Q: What does ML-r2SCAN+rVV10 with HSE06 band edges give for Co(0001) on Na2O(111) (antifluorite structure)?
A: The n-type Schottky barrier is 2.55 eV.

Task: estimate the ML-r2SCAN+rVV10 with HSE06 band edges result for the gold(111)/calcite-type magnesium carbonate (101̄4) interface.
Answer: n-type Schottky barrier 3.50 eV

Q: What does ML-r2SCAN+rVV10 with HSE06 band edges give for the gold(001)/zinc blende-type boron phosphide (110) interface?
A: The n-type Schottky barrier is 1.29 eV.

Q: What does ML-r2SCAN+rVV10 with HSE06 band edges give for the titanium aluminide (101)/scheelite-type barium tungstate (001) interface?
A: The n-type Schottky barrier is 1.36 eV.